Estimated by a model fitted to DFT

At the ML-estimated HSE06 level, one F atom in an interstitial position immediately neighbouring Mg occupying one Ga site in β-Ga2O3 (remark: shallow levels aren't counted) shows a 0/-1 charge-state transition energy above the VBM of 1.27 eV.
According to surrogate HSE06, Te on N's site next to interstitial F in wurtzite GaN (P63mc) (remark: shallow levels aren't counted) has a +1/0 ionization level above the VBM of 0.82 eV.
At the estimated HSE06 level, the Al_Si-Ga_Si pair in diamond cubic Si (Fd-3m) (remark: shallow levels aren't counted) shows a transition level above valence band (-1/-2) of 0.85 eV.
According to ML-HSE06, the 1NN complex of one Cr atom in an interstitial position with Y substituting for Hf in HfZrO4 (Pc) (an ordered alloy) (remark: shallow levels aren't counted) has a E(-2/-3) − E_VBM of 5.34 eV.
According to ML-HSE06, the Hf_Si-S_O pair in α-quartz SiO2 (remark: shallow levels aren't counted) has a E(+2/+1) − E_VBM of 1.23 eV.
At the ML-predicted HSE06 level, Nb occupying one Hf site immediately neighbouring one Ti atom in place of a host Hf atom in baddeleyite-type HfO2 (remark: shallow levels aren't counted) shows a +1/0 ionization level above the VBM of 3.48 eV.
At the ML-HSE06 level, In in place of one Zr atom next to a Zn atom occupying a Zr site in m-ZrO2 (remark: shallow levels aren't counted) shows a (+1/0) level measured from the valence band maximum of 0.44 eV.
At the estimated HSE06 level, Sc on Si's site next to interstitial N in HfSiO4 (I41/amd) (remark: shallow levels aren't counted) shows a 0/-1 charge-state transition energy above the VBM of 3.13 eV.
According to surrogate hybrid DFT (HSE06), Ga on O's site next to interstitial vanadium (V, which isn't a vacancy) in ZrSiO4 (I41/amd) (remark: shallow levels aren't counted) has a transition level above valence band (+3/+2) of 2.04 eV.
At the ML-HSE06 level, the nearest-neighbour pair of substitutional As on the Mo site and one P atom in place of a host S atom in molybdenite (MoS2) (P63/mmc) (remark: shallow levels aren't counted) shows a transition level above valence band (-1/-2) of 0.97 eV.
At the ML-HSE06 level, a nearest-neighbor pair of an O atom at an interstitial site and substitutional Sb on the C sublattice in 4H-SiC (P63mc) (remark: shallow levels aren't counted) shows a E(+1/-1) − E_VBM of 1.93 eV.
At the surrogate HSE06 level, Ge on Cu's site next to interstitial Cl in cuprite Cu2O (remark: shallow levels aren't counted) shows a ε(+1/0) − E_V of 0.31 eV.